The ML-estimated volume per atom of BaMnP2O7 is roughly 13.3 Å³.

The ML-estimated volume per atom of Zr2CoP5 is roughly 16.3 Å³.

The ML-estimated volume per atom of Na4Al9Se9 is roughly 24 Å³.

The ML-estimated volume per atom of Sr3Mg9V6PdO29 is roughly 12.2 Å³.